Estimates for ideal, clean interfaces

Crystal	Theory	Remark	Result
P63/mmc Hf(10-11) on I4/mcm Ta2Ni(110)	estimated r2SCAN+rVV10	-	work per unit area to separate the interface into two free surfaces 4.41 J/m2
Ru(10-10) (P63/mmc) on a HfB2(0001) (P6/mmm) substrate	estimated r2SCAN+rVV10	-	work per unit area to separate the interface into two free surfaces 6.26 J/m2
NiF2(110) (P42/mnm) on an AgGaSe2(101) (I-42d) substrate	estimated r2SCAN+rVV10	-	work per unit area to separate the interface into two free surfaces 0.7 J/m2
Pd(111)/Hf-terminated HfB2(0001) interface	estimated r2SCAN+rVV10	this method has passed no lab check, and failed one on pairs that react	reversible work per unit area to separate the interface into two free surfaces 5.7 J/m2